Surrogate-model predictions

Calculations on I4/mmm Tb₂O₂Te(103) with an I4/mmm ZrAl₃(101) overlayer with ML-r2SCAN+rVV10 (remark: this method failed a lab check: work of separation) yield a work of separation W_sep of 1.8 J/m². With ML-r2SCAN+rVV10, we obtain for F-43m GaAs(110) with a Pm-3m AuZn(110) overlayer (remark: this method failed a lab check: work of separation) a work of separation W_sep of 1.4 J/m². With ML-r2SCAN+rVV10, we obtain for I4₁/amd YSi₂(001) with a P4/mmm BaNb₄O₆(100) overlayer a work of separation W_sep of 2.2 J/m². Calculations on Cc Cu₂SiS₃(010) with a Fm-3m NaBr(110) overlayer with ML-r2SCAN+rVV10 yield a work of separation W_sep of 0.3 J/m². With ML-r2SCAN+rVV10, we obtain for F-43m InP(100) with a Fd-3m Co₃O₄(100) overlayer a work of separation W_sep of 2.4 J/m². With ML-r2SCAN+rVV10, we obtain for P4/mmm CuAu(101) on Fm-3m CaS(100) (remark: this method failed a lab check: work of separation) a work of separation W_sep of 0.9 J/m². Calculations on Pmmn Ag₃Sn(100) with an I4/mcm CoSn₂(100) overlayer with ML-r2SCAN+rVV10 yield a work of separation W_sep of 1.4 J/m². Calculations on Pm-3m LaZn(111) on Pm-3m TbHg(110) with ML-r2SCAN+rVV10 yield a work of separation W_sep of 2 J/m². Calculations on Fm-3m HoS(100) on I41/amd Sn(101) with ML-r2SCAN+rVV10 yield a work of separation W_sep of 1.1 J/m². With ML-r2SCAN+rVV10, we obtain for P2₁/c Bi₂O₃(010) with a Cmcm ZrSi₂(021) overlayer (remark: this method failed a lab check: work of separation) a work of separation W_sep of 0.8 J/m². Calculations on Fm-3m NbN(100) with a Pm-3n Nb₃Te(111) overlayer with ML-r2SCAN+rVV10 yield a work of separation W_sep of 2.7 J/m². With ML-r2SCAN+rVV10, we obtain for Cmcm InI(111) on Fd-3m Ge(100) a work of separation W_sep of 0.7 J/m².